Estimates, from a fitted model

Columns: ML-estimated band gap energy [eV]; ML-estimated thermal conductivity [W/(m K)]
Ca1.4Ba0.6NBr (No. 166), 2.60 1.89
K6Se7Ge2, 2.44 0.92
AgIn0.99Sn0.01O2, 2.61 6.7
RbCl0.95F0.05, 8.29 1.87
TmAgSe2, 1.78 0.91
Li4Ge3B6O17, 6.12 7.4
MgCdGe2Sb7As3, 0.62 1.12
Sc2S4Hg, 1.68 2.05
Rb3Al2Ag6Sb3As2, 0.77 0.88
GdTlS2, 2.19 1.16
Na2Zn2Te3, 2.15 0.91
K2RbNbS4, 3.10 1.02
Fe4H8N6PdSi3, 2.39 4.00
Rb3TbIn3Sb3S12, 2.18 0.63
K2Te4O13, 1.64 3.84
Ba2As1.67Sb0.33S5 (P21), 2.06 0.68
SrCaZnAs2, 1.34 1.75
TbNa7Sn9Pd3O26, 2.36 2.40
Na1.7K4Ag0.3TeO6, 2.62 1.17
PCoO, 0.86 15.5
Al0.1B1.9O3, 6.64 6.4
HoSn2PN2O5, 3.29 3.02
KVPbO4, 3.06 1.37
Na0.98K0.02Br, 7.00 2.24
TeSb2O6, 3.40 2.56
SrNa2SiS4, 4.33 1.53
RbTaSe2O7, 4.50 1.53
RbCr2AgO7, 1.71 1.14
Tl2AgBiBr4.86I1.14, 2.12 0.194
Rb2HgSe2(H2O)2 (No. 66), 2.39 0.77
ZrSe0.16S1.84, 1.58 4.73
Cd2SiSSe3 (No. 62), 2.45 0.99